Surrogate-model predictions

| Formula | Space group | Case | Theory | Remark | Result |
|---|---|---|---|---|---|
| zinc-blende SiGe | - | La–N defect pair (La_Ge–N_i), modeled as an ordered alloy | ML-HSE06 hybrid DFT | shallow levels aren't counted | transition level above valence band (-1/-2) 1.07 eV |
| diamond cubic Si | Fd-3m | interstitial Fe next to interstitial Na | ML-HSE06 hybrid DFT | shallow levels aren't counted | transition level above valence band (+2/+1) 0.33 eV |
| bixbyite In2O3 | Ia-3 | N on O's site next to Nb on In's site | estimated HSE06 hybrid DFT | shallow levels aren't counted | transition level above valence band (+5/+3) 0.67 eV |
| ferroelectric orthorhombic hafnium dioxide | - | N–vacancy defect pair (NO–VHf) | estimated HSE06 hybrid DFT | shallow levels aren't counted | transition level above valence band (-3/-5) 3.08 eV |
| C | Fd-3m | Cd on C's site next to interstitial O | surrogate HSE06 hybrid DFT | shallow levels aren't counted | transition level above valence band (-1/-2) 3.86 eV |
| 4H-carborundum | - | Be–Mg defect pair (BeSi–MgC) | ML-estimated HSE06 hybrid DFT | shallow levels aren't counted | transition level above valence band (-1/-2) 2.16 eV |
| monoclinic gallia | - | Ag–S defect pair (AgGa–SO) | estimated HSE06 hybrid DFT | shallow levels aren't counted | transition level above valence band (+4/+2) 1.62 eV |
| HfZrO4 | Pc | Be on Zr's site next to interstitial H, an ordered alloy | estimated HSE06 hybrid DFT | shallow levels aren't counted | transition level above valence band (+1/-1) 1.13 eV |